Estimates, from a fitted model

compound | ML-estimated volume per atom [Å³]
CaLu2Te4 is 32.4
Ba2SO4F2 is 15.61
Ca3GaP3 is 23.2
Ba2Ga2Se5 is 28.9
K2MoBr5O is 29.4
SbH3TeNaOF9 is 13.19
K2Sm2Si3O10 is 14.42
SnH8C5SBr3N is 15.29